# ML estimates for known or invented materials (not calculations)

U4Rb3O12 [#229] | ML-r²SCAN | bulk modulus B_0 150 GPa
BaTi4P6O24 [#156] | ML-HSE06 with spin–orbit coupling | m_h* 7 m_0
anti-Ruddlesden–Popper Bi2Ca4O, Li dopant on a Ca site (LiCa) | ML-r2SCAN+rVV10 with HSE06 band edges (remark: further charges may be stable) | trap level E_t − E_v (0/+) 0.0 eV
Bi2Ni [#62] | ML-r2SCAN+rVV10 | ΔH_f 0.0 eV/atom
Fe2Mg2Hf3 [#29] | ML-r²SCAN | shear modulus G 38 GPa
C2/c CaAl4O7(100) on Cmcm InVO4(010) | ML-r2SCAN+rVV10 with HSE06 band edges | band offset VBM(CaAl4O7) − VBM(InVO4) 1.1 eV
film of largely disordered Ti3Nb on amorphous ZrO2 | ML-r²SCAN (remark: a learned potential made the glass; this method failed a lab check) | EWF 3.6 eV
SnPdSm(0 0 1) [#62] | ML-r²SCAN | E_vac − E_F 3.6 eV
amorphous Hf83Ti9Te8 oxide | ML-r2SCAN+rVV10 (remark: a learned potential made the glass) | formation energy per atom -3.5 eV/atom
Pm-3m TiRu(110) on P213 RuSi(100) | ML-r2SCAN+rVV10 with HSE06 band edges (remark: this method failed a lab check) | Schottky barrier Φ_n 0.5 eV
Ti3MnRuRh [P-43m] | ML-r²SCAN | shear modulus G 102 GPa
Mg in Ni at 450 K | ML-r²SCAN | ΔG_seg at grain boundaries -0.6 eV